ML-r2SCAN+U gives a neutral O vacancy in Bi2CoSnO6 (R3) (O-rich) an E_f of 3.75 eV.
ML-r2SCAN meta-GGA predicts that a neutral missing copper atom (v_Cu) in Cu₂Sn (Pnma) (in the copper-rich limit) has an E_f of -0.04 eV.